Machine-learning estimates, not calculations

ML-predicted r2SCAN+rVV10 run on cubic Cu3Au(110)/cubic LiGa(111) interface finished: work of separation = 2.2 J/m²
ML-predicted r2SCAN+rVV10 run on cubic PrCd(111)/hexagonal MoS2(0001) interface (remark: this method failed a lab check: work of separation) finished: work of separation = 1.38 J/m²
ML-predicted r2SCAN+rVV10 run on orthorhombic CaCl2(010)/rhombohedral RbHoS2(10-14) interface finished: work of separation = 0.52 J/m²
ML-predicted r2SCAN+rVV10 run on cubic LaPb3(110)/monoclinic BiSe2(100) interface (remark: this method failed a lab check: work of separation) finished: work of separation = 1.31 J/m²
ML-predicted r2SCAN+rVV10 run on hexagonal Nd(0001)/orthorhombic Co2Si(001) interface finished: work of separation = 3.48 J/m²
ML-predicted r2SCAN+rVV10 run on rhombohedral Ni3S2(10-11)/tetragonal BaTe2(101) interface (remark: this method failed a lab check: work of separation) finished: work of separation = 0.8 J/m²
ML-predicted r2SCAN+rVV10 run on trigonal CaMg2As2(0001)/trigonal BaMg2Sb2(0001) interface finished: work of separation = 0.87 J/m²
ML-predicted r2SCAN+rVV10 run on cubic GdSb(100)/hexagonal Si3N4(11-20) interface (remark: this method failed a lab check: work of separation) finished: work of separation = 2.02 J/m²
ML-predicted r2SCAN+rVV10 run on tetragonal TaRu(101)/cubic Li2AgSb(100) interface (remark: this method failed a lab check: work of separation) finished: work of separation = 2.14 J/m²
ML-predicted r2SCAN+rVV10 run on trigonal CaMg2As2(0001)/cubic CaF2(110) interface finished: work of separation = 1.02 J/m²
ML-predicted r2SCAN+rVV10 run on Ca(111)/Si-terminated Mo5Si3(110) (W5Si3 type) interface (remark: this method has passed no lab check, and failed one on pairs that react) finished: work of separation = 2.25 J/m²
ML-predicted r2SCAN+rVV10 run on tetragonal SrGa4(112)/cubic LuNiSb(100) interface (remark: this method failed a lab check: work of separation) finished: work of separation = 1.92 J/m²
ML-predicted r2SCAN+rVV10 run on orthorhombic Nb2B3(010)/tetragonal AgGaTe2(101) interface (remark: this method failed a lab check: work of separation) finished: work of separation = 2.4 J/m²
ML-predicted r2SCAN+rVV10 run on P63/m Ti3Se4(10-10) on Pm-3m SmRh(100) finished: work of separation = 2.36 J/m²
ML-predicted r2SCAN+rVV10 run on Al3Sc(111) on SnO(001) (litharge structure) (remark: this method failed a lab check: a work of adhesion's change between two substrates) finished: work of separation = 0.75 J/m²
ML-predicted r2SCAN+rVV10 run on Cu3Au(111)/GaPO4(01−12) (berlinite type) interface (remark: this method failed a lab check: a work of adhesion's change between two substrates) finished: work of separation = 0.98 J/m²
ML-predicted r2SCAN+rVV10 run on orthorhombic ScGe(010)/monoclinic CuAl(10-1) interface finished: work of separation = 2.4 J/m²
ML-predicted r2SCAN+rVV10 run on cubic Cu(111)/orthorhombic YCuS2(001) interface (remark: this method failed a lab check: work of separation) finished: work of separation = 0.87 J/m²
ML-predicted r2SCAN+rVV10 run on rhombohedral NaYS2(10-11)/trigonal TiS2(0001) interface finished: work of separation = 0.28 J/m²
ML-predicted r2SCAN+rVV10 run on tetragonal Zr2Ni(110)/orthorhombic BaCO3(100) interface (remark: this method failed a lab check: work of separation) finished: work of separation = 1.26 J/m²
ML-predicted r2SCAN+rVV10 run on hexagonal TiB2(10-11)/orthorhombic Ca2Ge(001) interface (remark: this method failed a lab check: work of separation) finished: work of separation = 1.82 J/m²
ML-predicted r2SCAN+rVV10 run on orthorhombic VB(010)/tetragonal BiOBr(001) interface (remark: this method failed a lab check: work of separation) finished: work of separation = 1.03 J/m²
ML-predicted r2SCAN+rVV10 run on cubic Ta(100)/orthorhombic NaMgF3(101) interface (remark: this method failed a lab check: work of separation) finished: work of separation = 0.87 J/m²
ML-predicted r2SCAN+rVV10 run on tetragonal Ba3TiS5(001)/orthorhombic ThS2(100) interface finished: work of separation = 1.05 J/m²